Calculated results with some random noise added

1. baddeleyite-type HfO2, C_O-Ca_Hf complex: approximate HSE06 (remark: the host may rearrange around Ca_Hf(0)) binding energy in the neutral charge state 5.07 eV
2. monoclinic ZrO2, Ga_Zr-Mg_Zr pair: approximate HSE06 complex binding energy for total charge -3 -0.15 eV
3. HfZrO4 (space group Pc), Al on Hf's site next to Ta on Hf's site, an ordered alloy: approximate HSE06 ε(0/-1) − E_V 4.65 eV
4. alpha-Al2O3, complex of a H atom at an interstitial site and a H interstitial: approximate HSE06 fixed-charge binding energy for H_i(-1) + H_i(+1) → H_i–H_i(0) 2.82 eV